# Surrogate-model predictions for known or invented materials (not first-principles results)

When Y2Rh2Zn (Immm) is calculated with ML-DFT-r2SCAN, the Young modulus is 92 GPa.